Machine-learning estimates, not calculations

At the ML-predicted HSE06 level, the nearest-neighbour configuration of the Ni interstitial and the C-on-S substitution in zinc-blende ZnS (remark: shallow levels aren't counted) shows a depth of the +1/0 level below the CBM of 2.7 eV.